According to ML-r2SCAN+rVV10, O6SbSr2Y in No. 14 has an electron effective mass m* of 0.52 mₑ.
According to ML-r²SCAN, CdNa2Se4Si in No. 63 has an electron effective mass m* of 0.29 mₑ.
At the ML-r2SCAN+U level, Mn4O15P3PtTl3 in No. 1 shows an electron effective mass m* of 1.92 mₑ.
At the ML-r²SCAN level, Ba4Bi2Te (barium bismuth telluride) in No. 122 shows an electron effective mass m* of 0.65 mₑ.
According to ML-r2SCAN+U, ClLaO4W in No. 14 has an electron effective mass m* of 3.3 mₑ.
According to ML-r²SCAN, DyN2STa in No. 156 has an electron effective mass m* of 0.53 mₑ.
According to ML-r²SCAN, BrInO2Sr in No. 63 has an electron effective mass m* of 0.37 mₑ.
According to ML-r2SCAN+rVV10, VSe5 in C2 has an electron effective mass m* of 1.06 mₑ.
According to ML-r2SCAN+rVV10, In4Ir9KS22Si in No. 14 has an electron effective mass m* of 1.47 mₑ.
At the ML-r2SCAN+rVV10 level, C11H8Ru3AgO4 in No. 2 shows an electron effective mass m* of 8.0 mₑ.
According to ML-r2SCAN+U, AlGaLi3O6V in No. 35 has an electron effective mass m* of 7.2 mₑ.
According to ML-r2SCAN+rVV10, La2Pd2S5 (lanthanum palladium sulfide) in No. 38 has an electron effective mass m* of 0.53 mₑ.
At the ML-r2SCAN+U level, ZnCoP2O7 in P1 shows an electron effective mass m* of 24.4 mₑ.
At the ML-r²SCAN level, Cs2Rb3NpO6 (cesium rubidium neptunium oxide) in No. 12 shows an electron effective mass m* of 36 mₑ.
According to ML-r2SCAN+rVV10, C5H4CaN2O5 in No. 14 has an electron effective mass m* of 6.0 mₑ.
According to ML-r2SCAN+rVV10, KCuUSe3 (potassium copper uranium selenide) in No. 63 has an electron effective mass m* of 3.2 mₑ.
According to ML-r²SCAN, RbLiTeO3·2H2O in No. 1 has an electron effective mass m* of 1.45 mₑ.
At the ML-r2SCAN+rVV10 level, C15H18N2O3 in No. 2 shows an electron effective mass m* of 7.1 mₑ.
At the ML-r²SCAN level, RaPr2FeSe5 (radium praseodymium iron selenide) in No. 44 shows an electron effective mass m* of 4.3 mₑ.
According to ML-r²SCAN, Ba3HfO5 (barium hafnium oxide) in No. 121 has an electron effective mass m* of 0.66 mₑ.
According to ML-r²SCAN, IO4Tl2 in No. 139 has an electron effective mass m* of 0.61 mₑ.
At the ML-r2SCAN+rVV10 level, C24H30Dy2O18V6 in No. 2 shows an electron effective mass m* of 20.7 mₑ.
At the ML-r²SCAN level, Ca2Ba4Zr2O11 (calcium barium zirconium oxide) in No. 38 shows an electron effective mass m* of 1.04 mₑ.
According to ML-r²SCAN, B2O6Sr in No. 55 has an electron effective mass m* of 3.9 mₑ.